crystal, symmetry, theory, "ε″ (interband, 0.5 eV)"
Nb2RhPd6, C2/m, ML-r²SCAN, 78
Pd9MgAl2, P4/mmm, ML-r²SCAN, 68